Rough figures, taken from calculations and perturbed at random.

With exchange and correlation described by approximate r²SCAN, the solute-vacancy binding energy (positive if they attract) for the platinum–vacancy pair moving on the ruthenium sublattice in Ru is about 0.24 eV.
In the case of the PbBi2Te4/PtSTe vdW heterojunction (remark: unreliable, as it has next to no gap), the electron barrier from the lower sheet into the upper from approximate r2SCAN+rVV10 with HSE06 band edges is about -0.63 eV.
The value we adopt for the approximate r2SCAN (VASP, unrelaxed, spin orbit: False) shift of the electron barrier of In for Si in plane 1 (site 1, with 2 Ti and 3 Si as neighbours) at a contact of amorphous Ti0.50Si0.50 on Si, wide sample 1 is about 0.16 eV.
In the approximate HSE06+SOC description of Sn_Si at the a-Co0.50Si0.50/Si contact (plane 3, site 3, 4 Si neighbours, sample 2), the shift of the electron barrier is 0.1 eV.
Within the approximate HSE approximation, the binding energy (positive if they attract) (F_O(-1) + Sr_Hf(-2) → F_O–Sr_Hf(-3)) for a fluorine–strontium defect pair (F_O–Sr_Hf) in HfZrO4 (Pc, long-range-ordered alloy) takes the value 0.21 eV.
Within the approximate HSE approximation, the segregation energy (from the interior of GaN) for Fe in place of Ga or In at the interface of In0.25Ga0.75N on GaN(0001) (2.85×10¹⁴ per cm²) (remark: a nearly equal site gives another shift) takes the value about -0.1 eV.
The approximate r²SCAN result for the segregation energy (from the interior of GaAs) of P in place of As at the interface of Al0.25Ga0.75As on GaAs(001) (1.56×10¹⁴ per cm²) is about -0.05 eV.
Applied to a carbon–hydrogen defect pair (C_i–H_i) in Si, approximate HSE gives the binding energy (positive if they attract) (Fermi level at the conduction band's bottom) as about 1.96 eV.
When the oxygen-decorated Σ5(210) grain boundary of copper (solute in interstice 1, 2-fold supercell) is treated with approximate r²SCAN, the segregation energy per defect is about -0.76 eV.
Estimated electron barrier from the first layer into the second for the β-Al1.5Ga0.5O3–β-AlIn0.25Ga0.75O3 heterointerface, coherently strained to (−201)-oriented β-AlGaO3 (approximate dielectric-dependent hybrid+SOC): -0.7 eV.
Estimated binding energy (positive if they attract) (between neutral defects) for an aluminum–gallium defect pair (Al_Zr–Ga_Zr) in baddeleyite (ZrO2) (approximate HSE): 2.2 eV.
The approximate HSE result for the metastable transition level below conduction band (+1/0) of F on O's site next to interstitial H in cubic Sc2O3 (Ia-3) is 4.18 eV.
The approximate r²SCAN metastable transition level above valence band (+1/0) for a germanium–oxygen defect pair (Ge_Ga–O_i) in beta-Ga2O3 (C2/m) is 2.17 eV.
